At the ML-r2SCAN level, a neutral O vacancy in Ba2FeWO8 in I-4 (O-rich) shows an E_form of 1.55 eV.
According to ML-r2SCAN, V_Ru[0] in monoclinic Au₂RuAc₂La₂ in C2/m (Ru-rich conditions) has an E_form of 0.93 eV.
At the ML-r2SCAN level, a neutral C vacancy in NaC3 in P-3m1 (C-rich) shows an E_form of 2.76 eV.
At the ML-r2SCAN level, V_N[0] in monoclinic WPrN₃ in C2/c (N-rich conditions) shows an E_form of 3.09 eV.